Estimates from a network trained on simulations:

V<sub>3</sub>Sr<sub>2</sub>O<sub>8</sub> (space group C2/m, No. 12)
functional: ML-r2SCAN+U
mean phonon frequency: 354 cm-1